Compound & Method & Interface energy [J/m^2] \\
\hline
interface between NbH₂ and 3C-SiC (110) & ML-DFT-r2SCAN & 1.9 \\
LaPd3 on GaN(000-1) & ML-DFT-r2SCAN & 1.2 \\
TaN on α-Ga2O3(11-20) & ML-DFT-r2SCAN & -3.6 \\
interface between Ti₃Rh₅ and O-terminated diamond (100) & ML-DFT-r2SCAN & -3.5 \\
Rh2P on SiGe(110) & ML-DFT-r2SCAN & 0.3 \\
interface between Sc₅Si₃ and β-Ga₂O₃ (2̄01) & ML-DFT-r2SCAN & -4.4 \\
MgEr on GaN(0001) & ML-DFT-r2SCAN & -1.6 \\
interface between Ni₃Ga and Ge (100) & ML-DFT-r2SCAN & 0.7 \\
Yb on CdZnTe2(110) & ML-DFT-r2SCAN & -3.1 \\
interface between Sc₃In and InGaAs₂ (110) & ML-DFT-r2SCAN & -1.5 \\
interface between AuSb₂ and Si (111), with Sb segregated at the interface & ML-DFT-r2SCAN & 0.6 \\
interface between AuSb₂ and ZnS (001) & ML-DFT-r2SCAN & 0.9 \\